Neural-network predictions for known or invented materials:

Task: estimate the ML-r²SCAN result for La₃Au₈Ga₃ (C2/m).
Answer: DOS(EF) 0.47 per eV per atom

Task: estimate the ML-r²SCAN result for Y₄PbS₂ (Cmcm).
Answer: DOS(EF) 0.55 per eV per atom

Task: estimate the ML-r²SCAN result for Y₅PtNi₄ (P4/mmm).
Answer: DOS(EF) 0.6 per eV per atom

Task: estimate the ML-r²SCAN result for LaIn₂Sn (P2₁/m).
Answer: DOS(EF) 0.40 per eV per atom